Surrogate-model predictions

Within surrogate r2SCAN+rVV10, Y(0001) on MoSi2(001) (molybdenum disilicide structure) (remark: this method has passed no lab check, and failed one on pairs that react) is found to have a work of separation of 3.8 J/m².
Pnma ZrPtGe(001) on P63/mmc Zr2InN(0001) was studied in surrogate r2SCAN+rVV10, where its work of separation equals 4.08 J/m².
Within surrogate r2SCAN+rVV10, Ti6Ge5(011) on NbAs(101) is found to have a work of separation of 2.86 J/m².
Ti5Si3(10-11) on K2Pt(110) was studied in surrogate r2SCAN+rVV10 (remark: this method failed a lab check: work of separation), where its work of separation equals 1.69 J/m².
Within surrogate r2SCAN+rVV10, R-3m PdCoO2(01-12) on I4/mmm In(101) is found to have a work of separation of 1.59 J/m².
Within surrogate r2SCAN+rVV10, Pm-3m FeNi3(100) on P63/mcm Ti5Si3(10-10) is found to have a work of separation of 5.35 J/m².
YMg(100) on Cs2HgO2(101) was studied in surrogate r2SCAN+rVV10 (remark: this method failed a lab check: work of separation), where its work of separation equals 2.01 J/m².
Sc3InN(110) on Ti3SiC2(10-12) was studied in surrogate r2SCAN+rVV10, where its work of separation equals 2.36 J/m².